# Approximate values from a learned model for materials that may not exist (not simulated directly)

[ML-r²SCAN] barium gadolinium selenide (BaGd2Se4) (Pnma, no. 62): elastic shear modulus = 27.6 GPa